Estimates, from a fitted model

# ML-estimated energy gap [electronvolts]; ML-estimated atomic volume [Å³]; ML-estimated point of fusion [K]; ML-estimated bulk modulus K [GPa]; ML-estimated ΔH_f [eV/atom]
PbAg2Si0.9Ge0.1Se4: 1.51 24.9 961 39 -0.37
AlGaSe3: 2.65 24.8 1239 42 -0.99
Cu1.8Co0.2O: 2.33 12.62 1402 120 -0.64
K2TaF6: 2.35 15.45 948 30 -3.30
Cs2SeI6: 1.30 42.6 714 12 -0.77
Cs2DyAg0.25Cu2.75Te4: 1.30 30.6 1261 29 -0.90
PrSbO4: 3.75 13.54 1961 140 -2.65
KHgSbSe3: 1.70 29.6 772 20 -0.56
Ga9AgTe14: 1.08 30.7 1052 33 -0.45
Sr2Co0.05In0.95SbO6: 3.53 13.19 2106 160 -2.50
EuZnGeSe4: 2.15 26.3 1212 38 -1.09
GaCoO2: 2.46 10.37 1912 190 -1.69
Mg0.01Zn0.99O [P63mc]: 3.29 12.05 2123 140 -1.82
Zn0.7Sr0.3O [P63mc, No. 186]: 3.61 13.58 1796 110 -2.18
Ba6Eu14Al4O33: 3.33 14.39 2084 130 -3.37
CsYSi3O8 [R-3, No. 148]: 7.05 15.58 1770 67 -3.27